# Learned estimates of DFT results for materials that may not exist (not calculations)

When a carbon-for-antimony substitution (C_Sb) in tetragonal ordered In₀.₅Ga₀.₅Sb in P4̄m2 is calculated with an ML model of the study of a defect (r2SCAN+rVV10, against HSE06's band edges) (remark: further charges may be stable), the E_f(defect) at EF = (EV + EC)/2 for the most favorable chemical potentials is 2.53 eV.
When a titanium-for-niobium substitution (Ti_Nb) in rhombohedral Mg₂AlNbO₆ in R3 is calculated with an ML model of the study of a defect (r2SCAN, against HSE06's band edges) (remark: further charges may be stable), the E_f(defect) at EF = (EV + EC)/2 for the most favorable chemical potentials is -0.37 eV.
When a sodium-on-yttrium antisite (Na_Y) in monoclinic YNaSe₂ in C2/m (in the growth that favours it most) is calculated with ML-r2SCAN with HSE06 band edges (remark: further charges may be stable), the defect formation energy with EF halfway between the VBM and CBM is 0.01 eV.
We ran ML-r2SCAN with HSE06 band edges on Mg vacancy in CdMg4Se4S in Imm2 (in the growth that favours it most) (remark: further charges may be stable) and found that its defect formation energy with EF halfway between the VBM and CBM is 1.93 eV.